| formula | symmetry | method | estimated VBM–CBM gap [eV] |
|---|---|---|---|
| Ba2Ca2N6Si2Sr | No. 15 | ML-DFT-HSE06 | 2.7 |